La3MgN3 (space group P4/mmm), (100) surface / ML-r²SCAN / work function 2.33 eV
Cu11Bi (space group P4/mmm), (113) surface / ML-r²SCAN / work function 4.48 eV
In₂PtBa₂Ge₃(0001) (space group P6̄m2) / ML-r²SCAN+rVV10 / work function 2.99 eV
ReMnO₄(010) (space group Pnc2) / ML-r²SCAN / work function 5.31 eV